Surrogate-model predictions

crystal, symmetry, case, method, remark, result
diamond cubic Si, -, one Te atom in place of a host Si atom next to the Cu_i defect, ML-estimated HSE06, -, charge-conserving binding energy for Te_Si(0) + Cu_i(+1) → Te_Si–Cu_i(+1) 0.59 eV
zinc-blende ZnSe, F-43m, interstitial Ni atom immediately neighbouring an extra K atom between lattice sites, ML-predicted HSE06, -, "binding energy, neutral complex from neutral partners 0.1 eV"
α-Al2O3, R-3c, Sn_Al-C_i pair, estimated HSE06, shallow levels aren't counted, ε(+1/0) above the valence band maximum 4.41 eV
m-HfO2, -, interstitial Cu next to interstitial Li, ML-estimated HSE06, shallow levels aren't counted, (+3/+2) level measured from the valence band maximum 2.11 eV
3C-SiC, -, substitutional Au on the C sublattice diffusing with a C vacancy [-1], ML-estimated HSE06, -, hopping barrier for long-range diffusion 5.37 eV
HfZrO4, Pc, "complex of fluorine in place of one oxygen atom and a Zn_Hf substitution, an ordered alloy", ML-HSE06, -, pair binding energy at total charge -1 0.84 eV
MgO, Fm-3m, carbon replacing a magnesium atom paired with a Sc_Mg substitution, estimated HSE06, shallow levels aren't counted, "0/-1 level, VBM-referenced 5.12 eV"
orthorhombic Si2N2O, -, Al on Si's site next to As on N's site, ML-predicted HSE06, -, binding energy (positive if they attract) (Al_Si(0) + As_N(+1) → Al_Si–As_N(+1)) 1.73 eV
zinc-blende GaAs, F-43m, 1NN complex of interstitial Li with the As vacancy, ML-HSE06, -, "energy lowering upon pairing, v_As(-1) + Li_i(+1) + 2 e⁻ → v_As–Li_i(-2) 0.98 eV"
InGaZnO4, P2/m, "Ge on the Zn site paired with substitutional Na on the Zn sublattice, an ordered alloy", surrogate HSE06, -, binding energy with pair and constituents neutral 3.39 eV
monoclinic ZrO2, P21/c, "boron substituting for zirconium next to an extra, interstitial nitrogen atom", ML-estimated HSE06, -, binding energy (attraction positive) for B_Zr(-1) + N_i(-1) → B_Zr–N_i(-2) 1.03 eV
wurtzite AlN, -, H interstitial beside Ag substituting for Al, surrogate HSE06, -, neutral complex dissociation energy 4.42 eV
wurtzite GaN, -, "extra, interstitial C atom next to interstitial H", ML-estimated HSE06, -, energy released by the reaction C_i(0) + H_i(+1) → C_i–H_i(+1) 1.57 eV
bulk 2H-WS2, -, mobile interstitial Zr carrying total charge +1, surrogate r2SCAN, -, migration barrier 1.7 eV
bixbyite In2O3, -, Ca replacing an In atom paired with N substituting for O, ML-predicted HSE06, -, complex binding energy for total charge +1 1.37 eV
diamond, -, Ge substituting for C immediately neighbouring a single K interstitial, surrogate HSE06, shallow levels aren't counted, transition level above valence band (+1/-1) 5.26 eV
α-quartz SiO2, P3221, zinc substituting for silicon next to a chromium atom at an interstitial site, ML-predicted HSE06, -, Fermi-level-dependent binding energy at mid-gap 3.06 eV
diamond-cubic Ge, -, single Te atom replacing Ge paired with the Si-on-Ge substitution at nearest-neighbour distance, estimated HSE06, -, binding energy in the neutral charge state -0.08 eV
Ga2O3, C2/m, "Se hopping via vacancies, β-phase, on O's site, paired with a vacancy of O, charge +2", surrogate r2SCAN, -, activation energy for migration 2.44 eV
fluorite-type NiSi2, -, Bi on Si moving with a neighbouring V_Si, ML-estimated r2SCAN, -, migration barrier 1.91 eV
beta-Si3N4, P63/m, La on the Si sublattice as a nearest neighbour of Al occupying one Si site, ML-predicted HSE06, shallow levels aren't counted, thermodynamic charge transition level (0/-1) from the valence band 1.12 eV
bulk hexagonal BN, -, Sb on B's site next to interstitial Fe, ML-HSE06, -, charge-conserving binding energy for Sb_B(0) + Fe_i(+1) → Sb_B–Fe_i(+1) 0.96 eV
ZnTe, F-43m, "interstitial Fe diffusion, zinc-blende, charge +1", ML-r2SCAN, -, activation energy for migration 0.39 eV
rutile GeO2, -, Mo_Ge substitution beside a F atom occupying an O site, ML-predicted HSE06, -, energy gain upon F_O(+1) + Mo_Ge(0) → F_O–Mo_Ge(+1) 0.22 eV
zinc-blende GaP, -, nearest-neighbor pair of a vacant gallium site and beryllium replacing a gallium atom, ML-estimated HSE06, shallow levels aren't counted, transition level above valence band (-1/-2) 0.81 eV
zinc-blende ZnS, No. 216, interstitial vanadium paired with a gallium atom occupying a sulfur lattice site, surrogate hybrid DFT (HSE06), shallow levels aren't counted, charge-state transition level (2+/3+) under the CBM 3.32 eV
wurtzite ZnO, -, substitutional Ge on the Zn sublattice diffusing with a Zn vacancy carrying total charge -2, surrogate r2SCAN, -, migration enthalpy 1.49 eV
SnO2, P42/mnm, "interstitially diffusing Br in the -1 charge state, rutile", ML-estimated r2SCAN, -, hopping barrier for long-range diffusion 0.39 eV
rhombohedral LaAlO3, R-3c, Cl_i-H_i pair, surrogate HSE06, shallow levels aren't counted, +1/0 ionization level above the VBM 2.9 eV